Machine-learning estimates for known or invented materials:

ML-r²SCAN run on CsPd10Rh3 (Amm2) finished: phonon-limited resistivity at 300 K = 36.9 μΩ cm